Machine-learning estimates, not calculations

{"compound": "platinum(100) deposited on Si3Ge(110) [diamond structure (100)]", "method": "ML-r2SCAN+rVV10", "remark": "this method failed a lab check: work of separation", "ideal work of separation [J m-2]": 4.38}